Estimated by a model fitted to DFT

formula	case	method	diffusion barrier [eV]
SiC	Mo interstitial in the +2 charge state, 4H	ML-estimated r2SCAN	2.99